Estimates for ideal, clean interfaces

P63/mmc Ti2InN(0001) on Fm-3m Co(100) was studied in ML-estimated r²SCAN+rVV10, where its work of separation equals 5.3 J/m².

Within ML-estimated r²SCAN+rVV10, the BaZnOS (011) (Cmcm)/Pr2O2Te (101) (I4/mmm) interface is found to have a work of separation of 1.3 J/m².

Within ML-estimated r²SCAN+rVV10, the TaB2 (0001) (P6/mmm)/TaB (010) (Cmcm) interface is found to have a work of separation of 6.3 J/m².

Within ML-estimated r²SCAN+rVV10, P63/mmc Zr2InN(0001) on Imma Ca3GeO(110) (remark: this method failed a lab check: work of separation) is found to have a work of separation of 1.9 J/m².

Within ML-estimated r²SCAN+rVV10, the BaSe3 (100) (P-421m)/KYS2 (0001) (R-3m) interface is found to have a work of separation of 0.4 J/m².

the TiGa3 (101) (I4/mmm)/Tc (10-10) (P63/mmc) interface was studied in ML-estimated r²SCAN+rVV10, where its work of separation equals 3.9 J/m².

Within ML-estimated r²SCAN+rVV10, the Y3TaO7 (010) (C2221)/HfO2 (001) (P42/nmc) interface is found to have a work of separation of 2 J/m².

Within ML-estimated r²SCAN+rVV10, Cmc21 MoP2(010) on P-1 HfZrO4(001) [baddeleyite (001)] (remark: this method failed a lab check: work of separation) is found to have a work of separation of 0.9 J/m².